Compound & Functional & Remark & Volumetric mass density [g/cm3] \\
\hline
a-FeNbB (atomic ratio Fe:Nb:B = 79:11:10) & ML-DFT (r2SCAN) & a learned potential made the glass & 7.69 \\
amorphous Ta53Zr47 oxide & ML-r2SCAN+rVV10 & a learned potential made the glass & 6.85 \\
melt-quenched amorphous Al$_{16.6}$Zr$_{12.6}$Sr$_{10.3}$O$_{60.5}$ & ML-r2SCAN+rVV10 & a learned potential made the glass & 4.23 \\
melt-quenched amorphous Zn$_{23}$Sn$_{18}$O$_{59}$ & ML-r2SCAN+rVV10 & a learned potential made the glass & 6.20 \\